# A fitted model's guesses for materials that may not exist

[ML-r2SCAN meta-GGA] amorphous SiO2/HfO2 with an oxide layer of 75% Cs and 25% Ga (remark: a learned potential made the glass; this method failed a lab check; the HfO2 is largely crystalline): change in threshold voltage = -1.750 V
[ML-r2SCAN meta-GGA] amorphous SiO2/HfO2 stack with a layer of gadolinium oxide at a cation areal density of 3.6×10¹⁴ cm⁻² (remark: a learned potential made the glass; this method failed a lab check; the HfO2 is largely crystalline): change in threshold voltage = -0.446 V